Learned estimates of DFT results for possibly hypothetical materials (not simulated directly)

Q: What does ML-r²SCAN with HSE06 band edges give for Mn on Sb's site in SrNbSbO6 (space group P-31c) (in the growth that favours it most) (remark: further charges may be stable)?
A: The formation energy for EF in the middle of the band gap is 1.0 eV.

Q: What does ML-r2SCAN give for a single Mg ↔ Sn site swap in rhombohedral magnesium tin oxide Mg₄SnO₆ (space group #167) (charge: 0)?
A: The energy required to interchange two atoms on nearby lattice sites is 1.0 eV.

Q: What does ML-r2SCAN give for cubic Pt₆Ni₄CuTiLa₃ (space group #216)?
A: The bulk modulus B is 149 GPa.

Task: estimate the ML-HSE06+SOC result for the Hg₀.₂₅Mg₀.₇₅S₀.₀₆₂₅Se₀.₉₃₇₅/In₀.₅Al₀.₄₃₇₅Ga₀.₀₆₂₅P₀.₈₁₂₅Sb₀.₁₈₇₅ interface, strained to Zn₀.₁₈₇₅Mg₀.₈₁₂₅Se (110) (remark: this method failed a lab check).
Answer: VBM of Hg₀.₂₅Mg₀.₇₅S₀.₀₆₂₅Se₀.₉₃₇₅ relative to In₀.₅Al₀.₄₃₇₅Ga₀.₀₆₂₅P₀.₈₁₂₅Sb₀.₁₈₇₅ -1.0 eV

Task: estimate the ML-PBEsol result for orthorhombic RhSbO₄ (space group #30).
Answer: bulk modulus B 217 GPa

Q: What does ML-HSE06 give for orthorhombic CdBaSiTe₄ (space group #23)?
A: The predicted Eg is 1.4 eV.

Q: What does ML-r2SCAN give for tetragonal YLuH₂O₂ (space group #122)?
A: The bulk modulus B is 136 GPa.

Task: estimate the ML-r²SCAN+U+rVV10 result for the (100) surface of MnBr2 (space group Fd-3m).
Answer: IP 6.7 eV

Task: estimate the ML-HSE06 result for orthorhombic Y₃Bi₃Sb₂Au₃Se₁₂ (space group #57).
Answer: predicted Eg 0.0 eV

Q: What does ML-r2SCAN give for monoclinic Cu₈Co₁₂Cr₃Mn₃Sc₂ (space group #8)?
A: The bulk modulus B is 144 GPa.

Task: estimate the ML-r2SCAN result for Zn2HfO4 (space group Imma).
Answer: effective mass of holes 1.6 m_0

Task: estimate the ML-r²SCAN+rVV10 result for amorphous B53P47 oxide (remark: a learned potential made the glass).
Answer: formation energy E_f -2.4 eV per atom